| Compound | Symmetry | Functional | Mean sound speed [km/s] |
|---|---|---|---|
| GaAlSeTe | P3m1 | ML-r2SCAN+rVV10 | 2.15 |
| Ag8Cd3Ge3O14 | #31 | ML-DFT (r2SCAN) | 1.86 |
| Yb3OPTe2 | #62 | ML-DFT (r2SCAN) | 2.05 |
| Ru4Pd4Ir8FeZn8Ti7 | #115 | ML-DFT (r2SCAN) | 3.05 |
| Ga2Ca3As4 | #58 | ML-DFT (r2SCAN) | 3.15 |
| SbC10As3H9At2 | #5 | ML-r2SCAN+rVV10 | 1.53 |
| CuBaF6 | #166 | ML-DFT (r2SCAN) | 2.36 |
| C10H16Cl2Se4O8 | #2 | ML-r2SCAN+rVV10 | 1.92 |
| CaY2Mo2 | Cmc21 | ML-r2SCAN+rVV10 | 2.50 |
| Y10N3Bi4 | #139 | ML-r2SCAN+rVV10 | 2.58 |
| CrCo2(SbO4)2 | P-1 | ML-r2SCAN+U | 3.51 |
| Ti3Au2C2 | P-3m1 | ML-DFT (r2SCAN) | 3.14 |
| Y3CO2 | #71 | ML-DFT (r2SCAN) | 4.72 |
| Zn2Sc2Ca | #63 | ML-DFT (r2SCAN) | 3.19 |
| C12H10As2Se2 | #4 | ML-r2SCAN+rVV10 | 1.65 |
| IrCu7Co3In7Ca14 | #123 | ML-DFT (r2SCAN) | 2.50 |